A fitted model's guesses for real and hypothetical materials (not first-principles results):

We ran ML-DFT (r2SCAN) on the Au_Rh–Rh_Au double antisite in Au3Rh2Sr8 (C2/m, No. 12) (charge: 0) and found that its formation energy of a close antisite pair is -0.05 eV.